Predictions of a model fitted to DFT (not calculations).

ML-HSE06 + SOC run on GaAs1−xSbx (x = 0.3125)/InxAl1−xP (x = 0.5625) heterostructure, pseudomorphic on InP(001) finished: estimated Eg(second layer) = 1.85 eV
ML-r²SCAN+rVV10 shifted to the HSE06 gap run on triclinic C14H16CdN10O8 (space group No. 2) finished: ideal solar cell efficiency for a 0.5 μm thick absorber with direct absorption only = 0.2 %